Estimated by a model fitted to DFT

formula & theory & remark & work of separation [J/m²] \\
\hline
I-4 Zr3Te(101) on P63mc InN(11-20) & estimated r²SCAN+rVV10 & this method failed a lab check: work of separation & 2.75 \\
Pm-3m ZrIr3(110) on Im-3m Fe(110) & estimated r²SCAN+rVV10 & - & 5.05 \\
cubic YbHg(110) covered by orthorhombic HfSi(210) & estimated r²SCAN+rVV10 & - & 2.06 \\
C2/c VS4(11-1) on R-3m RbHoS2(10-14) & estimated r²SCAN+rVV10 & - & 0.34 \\
Fm-3m LuN(100) on P2/c MgWO4(110) & estimated r²SCAN+rVV10 & - & 1.01 \\
C2/m Sr2Ru3O10(10-1) on P4/mmm MnPt(001) & estimated r²SCAN+rVV10 & - & 4.55 \\
Cmce Bi2TeO6(010) on Pnma SrH2(100) & estimated r²SCAN+rVV10 & - & 1.4 \\
L12 ThRh3(110) covered by hexagonal SrPd5(10-10) & estimated r²SCAN+rVV10 & - & 3.8 \\
tetragonal HgCdTe2(100) [zincblende (110)] covered by cubic AuZn(110) & estimated r²SCAN+rVV10 & this method failed a lab check: work of separation & 1 \\
tetragonal ZnGeAs2(110) covered by orthorhombic Sb2Se3(100) & estimated r²SCAN+rVV10 & - & 0.36 \\
P63/mmc Co(0001) on Fm-3m KBr(100) & estimated r²SCAN+rVV10 & this method failed a lab check: work of separation & 0.4 \\
orthorhombic Bi2TeO5(100) covered by hexagonal PtSn(10-10) & estimated r²SCAN+rVV10 & this method failed a lab check: work of separation & 0.51 \\
PbFCl-type NdSF(001) covered by C15 PrPt2(100) & estimated r²SCAN+rVV10 & this method failed a lab check: work of separation & 1.67 \\
Cmcm YGe3(010) on P63/m Nb3Te4(10-10) & estimated r²SCAN+rVV10 & - & 1.53 \\
P-62m TaN(11-20) on I4/mmm Sr3Ti2O7(001) & estimated r²SCAN+rVV10 & this method failed a lab check: work of separation & 0.82 \\
rhombohedral NaHF2(11-20) covered by cubic V3Ge(100) & estimated r²SCAN+rVV10 & this method failed a lab check: work of separation & 0.89 \\
Cd(0001) on YSi(111) (CrB structure) & estimated r²SCAN+rVV10 & this method has passed no lab check, and failed one on pairs that react & 1.33 \\
face-centered cubic Th(111) covered by orthorhombic BaAg2(011) & estimated r²SCAN+rVV10 & - & 1.39 \\
hexagonal Ti2GaC(0001) covered by orthorhombic Y3Ge5(001) & estimated r²SCAN+rVV10 & - & 3.47 \\
α-BaCu2Se2(101) covered by cubic SrCl2(111) & estimated r²SCAN+rVV10 & - & 0.36 \\
monoclinic Ni3Sn4(100) covered by FeB-type ZrGe(001) & estimated r²SCAN+rVV10 & - & 2.65 \\
cubic Pd3Sn(111) covered by TaN(10-10) [P-6m2] & estimated r²SCAN+rVV10 & - & 1.59 \\
Fm-3m Cu(110) on F-43m CuCl(111)A & estimated r²SCAN+rVV10 & this method failed a lab check: work of separation & 0.61 \\
tetragonal Ba2CaWO6(110) covered by tetragonal BaO2(001) & estimated r²SCAN+rVV10 & - & 0.63 \\
P-421c Pd4Se(001) on R-3m SnSb2Te4(0001) & estimated r²SCAN+rVV10 & this method failed a lab check: work of separation & 1.88 \\
tetragonal Mo5Si3(100) covered by body-centered cubic Mo(100) & estimated r²SCAN+rVV10 & - & 4.9 \\
monoclinic Ga2Se3(010) covered by cubic PbSe(110) & estimated r²SCAN+rVV10 & - & 0.57 \\
rhombohedral CdCN2(11-20) covered by tetragonal Nb5Si3(100) & estimated r²SCAN+rVV10 & this method failed a lab check: work of separation & 1.92 \\
P3121 IrGe4(10-11) on Fd-3m NdMg2(100) & estimated r²SCAN+rVV10 & - & 2.45 \\
distorted antiperovskite Ca3AsN(100) covered by cubic SrPd2(110) & estimated r²SCAN+rVV10 & this method failed a lab check: work of separation & 1.64 \\
hexagonal PbI2(0001) [4H polytype] covered by cubic InP(111)B & estimated r²SCAN+rVV10 & - & 0.16 \\
orthorhombic GdAlO3(001) covered by cubic LaRu2(110) & estimated r²SCAN+rVV10 & this method failed a lab check: work of separation & 2.01 \\